| formula | method | Gibbs free energy of grain boundary segregation [eV] |
|---|---|---|
| molybdenum containing dissolved indium at 850 kelvin | ML-DFT (r2SCAN) | -0.90 |
| tantalum containing dissolved potassium at 500 kelvin | ML-DFT (r2SCAN) | -1.78 |
| B in Rh at 400 K | ML-DFT (r2SCAN) | -1.22 |
| molybdenum containing dissolved titanium at 750 kelvin | ML-DFT (r2SCAN) | -0.10 |
| nickel containing dissolved titanium at 400 kelvin | ML-DFT (r2SCAN) | -0.44 |
| silver containing dissolved fluorine at 750 kelvin | ML-DFT (r2SCAN) | -0.59 |
| titanium containing dissolved sulfur at 650 kelvin | ML-DFT (r2SCAN) | -0.49 |
| silver containing dissolved indium at 550 kelvin | ML-DFT (r2SCAN) | -0.13 |
| platinum containing dissolved cadmium at 500 kelvin | ML-DFT (r2SCAN) | -0.22 |
| Tl in Ir at 400 K | ML-DFT (r2SCAN) | -1.18 |
| titanium containing dissolved indium at 450 kelvin | ML-DFT (r2SCAN) | -0.24 |
| copper containing dissolved beryllium at 500 kelvin | ML-DFT (r2SCAN) | -0.41 |